# Surrogate-model predictions for known or invented materials (not calculations)

We ran ML-r2SCAN on Zr2CoAs (space group P21/m) and found that its elastic modulus c44 is 102 GPa.
We ran ML-r2SCAN on Sc2MgZn4In (space group R-3m) and found that its elastic modulus c44 is 42 GPa.
When Cu4Au3As4F2 (space group I4/mmm) is calculated with ML-r2SCAN, the elastic modulus c44 is 7 GPa.
When Sn2RaSe4 (space group Pnma) is calculated with ML-r²SCAN+rVV10, the elastic modulus c44 is 12 GPa.
We ran ML-r²SCAN+rVV10 on Bi10Se3 (space group R-3m) and found that its elastic modulus c44 is 25 GPa.
When Ir7As5Te2Se9 (space group P-3) is calculated with ML-r²SCAN+rVV10, the elastic modulus c44 is 83 GPa.
When BiMn4S8 (space group C2) is calculated with ML-r2SCAN, the elastic modulus c44 is 21 GPa.
When GaNaBr3 (space group P2_1/m) is calculated with ML-r²SCAN+rVV10, the elastic modulus c44 is 7 GPa.
We ran ML-r2SCAN on Sc17Ir6MoO36 (space group P1) and found that its elastic modulus c44 is 67 GPa.
We ran ML-r2SCAN on GdIn3B4O12 (space group R32) and found that its elastic modulus c44 is 40 GPa.
We ran ML-r2SCAN on NbY7 (space group Pmm2) and found that its elastic modulus c44 is 24 GPa.
We ran ML-r2SCAN on Au3PtPdBa (space group P-6m2) and found that its elastic modulus c44 is 42 GPa.
We ran ML-r2SCAN on MnGa5Ni15Pt (space group Cmmm) and found that its elastic modulus c44 is 121 GPa.
When Rh3Bi2Sr14O21 (space group Im-3) is calculated with ML-r2SCAN, the elastic modulus c44 is 44 GPa.
We ran ML-r2SCAN on In2LiKSe4 (space group C2) and found that its elastic modulus c44 is 12 GPa.
When Ga9MnSc2 (space group P4/mmm) is calculated with ML-r2SCAN, the elastic modulus c44 is 40 GPa.
We ran ML-r²SCAN+rVV10 on BiOCl (space group Cc) and found that its elastic modulus c44 is 23 GPa.
When CuAg6Se4 (space group I-42m) is calculated with ML-r2SCAN, the elastic modulus c44 is 13 GPa.
We ran ML-r2SCAN on V2CuGaS4 (space group I-4) and found that its elastic modulus c44 is 38 GPa.
When ordered Sn0.75Ge0.25Te (space group Cm) is calculated with ML-r²SCAN+rVV10, the elastic modulus c44 is 26 GPa.
We ran ML-r2SCAN on MgIr3Ca2 (space group P6_3/mmc) and found that its elastic modulus c44 is 33 GPa.
We ran ML-r2SCAN on InSn2AuTi4 (space group P-6m2) and found that its elastic modulus c44 is 58 GPa.
When GaTa3P6O24 (space group R3) is calculated with ML-r2SCAN, the elastic modulus c44 is 59 GPa.
When Pd2NiSc (space group Cmcm) is calculated with ML-r2SCAN, the elastic modulus c44 is 76 GPa.